Estimates for ideal, clean interfaces

[ML-predicted r²SCAN+rVV10] cubic Rb2PtCl6(111) covered by bct In(101) (remark: this method failed a lab check: work of separation): interface separation energy = 0.37 J m⁻²